Rough figures, taken from calculations and perturbed at random

Q: What does approximate HSE06 give for F on C's site next to vanadium (V, which isn't a vacancy) on Si's site in 4H-SiC (space group P63mc) (remark: F_C–vanadium_Si(+4) may not be converged)?
A: The binding energy (positive if they attract) (F_C(+3) + vanadium_Si(+1) → F_C–vanadium_Si(+4)) is -0.08 eV.